triclinic C10H9FAg2O4 [#2] / ML-hybrid DFT (HSE06) / estimated band gap: 4.0 eV
trigonal In9Pd25 [#147], (10-12)-oriented surface / ML-r²SCAN+rVV10 / work function: 4.7 eV